Crystal; Space group; System; Functional; IP [eV]
CsCdSe2; C2/m; (110) surface; ML-r2SCAN+rVV10; 4.0
(11-20) SeZn surface; P63mc; -; ML-r2SCAN+rVV10; 6.0
(211) K3NiO2 surface; P42/mnm; -; ML-r2SCAN; 1.7
(010) CaK2O2 surface; Ibam; -; ML-r2SCAN+rVV10; 2.6